Estimates for ideal, clean interfaces

| crystal | method | remark | work of separation [J/m²] |
|---|---|---|---|
| ferroelectric orthorhombic HfO$_{2}$(100) covered by body-centered cubic Mo(100) | surrogate r²SCAN+rVV10 | this method failed a lab check: work of separation | 2.34 |
| P63/mmc PtSb(10-11) on P4/mbm Mo3B2(110) | surrogate r²SCAN+rVV10 | - | 3.63 |
| Fdd2 Y3Ge5(011) on Fm-3m PaN(100) | surrogate r²SCAN+rVV10 | - | 1.83 |
| cubic HoTe(100) covered by cubic NiMnSb(100) | surrogate r²SCAN+rVV10 | - | 2.14 |
| Pu2C3-type Y$_{2}$C$_{3}$(100) covered by fcc Cu(100) | surrogate r²SCAN+rVV10 | - | 2.08 |
| monoclinic Pd$_{7}$Se$_{2}$(10$\bar{1}$) covered by cubic Nb$_{3}$Sn(100) | surrogate r²SCAN+rVV10 | - | 4.12 |
| tetragonal Si$_{3}$Ge(210) [diamond structure (310)] covered by tetragonal CuAu(101) | surrogate r²SCAN+rVV10 | this method failed a lab check: work of separation | 2.26 |
| sillenite-type Bi$_{12}$GeO$_{20}$(100) covered by cubic LaSb(100) | surrogate r²SCAN+rVV10 | this method failed a lab check: work of separation | 1.18 |
| AgMg(110) on SrVO$_{3}$(110) | surrogate r²SCAN+rVV10 | this method has passed no lab check, and failed one on pairs that react | 1.23 |
| bcc Cs(110) covered by body-centered cubic V(110) | surrogate r²SCAN+rVV10 | - | 0.84 |
| orthorhombic FeAl$_{3}$Si$_{2}$(001) covered by hexagonal MoC(10$\bar{1}$0) | surrogate r²SCAN+rVV10 | - | 3.47 |
| face-centered cubic Au(100) covered by tetragonal TiAlN$_{2}$(110) [rock salt (100)] | surrogate r²SCAN+rVV10 | - | 1.9 |
| NiAl(110) on TiSi-ended Ti5Si3(10−11) (Mn5Si3 structure) | surrogate r²SCAN+rVV10 | this method has passed no lab check, and failed one on pairs that react | 2.84 |
| B1 TbTe(100) covered by cubic TiW(100) [bcc (100)] | surrogate r²SCAN+rVV10 | - | 2.22 |
| P6/mmm YSi2(10-10) on Pnma LaAsTe(001) | surrogate r²SCAN+rVV10 | this method failed a lab check: work of separation | 0.97 |
| tetragonal FeNi(001) covered by C49 ZrSi$_{2}$(001) | surrogate r²SCAN+rVV10 | - | 3.81 |
| Pmn21 WTe2(001) on I4/mcm W5Si3(110) | surrogate r²SCAN+rVV10 | - | 1.14 |
| rhombohedral RbNdSe$_{2}$(10$\bar{1}$4) covered by tetragonal AgAlS$_{2}$(110) | surrogate r²SCAN+rVV10 | - | 0.55 |
| trigonal Sb$_{2}$Te(0001) covered by hexagonal Sr(0001) | surrogate r²SCAN+rVV10 | - | 1.55 |
| tetragonal Ba$_{4}$As$_{2}$O(101) covered by hexagonal close-packed Lu(0001) | surrogate r²SCAN+rVV10 | this method failed a lab check: work of separation | 1.2 |
| hexagonal BeO(0001)B covered by orthorhombic TcP$_{3}$(100) | surrogate r²SCAN+rVV10 | - | 0.59 |
| 4H SiC(10$\bar{1}$0) covered by orthorhombic Cu$_{3}$Sn(100) | surrogate r²SCAN+rVV10 | this method failed a lab check: work of separation | 2.38 |
| Pm-3m HoTl(110) on Fd-3m C(110) | surrogate r²SCAN+rVV10 | this method failed a lab check: work of separation | 3.27 |
| NaCl-type TbAs(100) covered by tetragonal Sr$_{2}$Nb$_{5}$O$_{9}$(001) | surrogate r²SCAN+rVV10 | - | 1.83 |
| Pbcm PbO(100) on Pnnm FeP2(001) | surrogate r²SCAN+rVV10 | - | 0.82 |
| orthorhombic NiGe(001) covered by hexagonal NdGa$_{2}$(0001) | surrogate r²SCAN+rVV10 | - | 2.66 |
| HfO$_{2}$(001) (Pbca) covered by cubic BaS(100) | surrogate r²SCAN+rVV10 | - | 0.95 |
| P4/mmm CoPt(001) on P63/mmc BaAgSb(10-12) | surrogate r²SCAN+rVV10 | this method failed a lab check: work of separation | 2.19 |
| α-CaF$_{2}$(111) covered by cubic Mo$_{3}$Ge(111) | surrogate r²SCAN+rVV10 | this method failed a lab check: work of separation | 1.38 |
| cubic Li$_{2}$AgSb(100) covered by rhombohedral AgInO$_{2}$(01$\bar{1}$2) | surrogate r²SCAN+rVV10 | - | 1.2 |
| R-3m Sb(0001) on Pnma Fe3C(010) | surrogate r²SCAN+rVV10 | - | 2.21 |
| tetragonal Sr$_{2}$TiO$_{4}$(001) covered by tetragonal WO$_{3}$(001) | surrogate r²SCAN+rVV10 | - | 0.44 |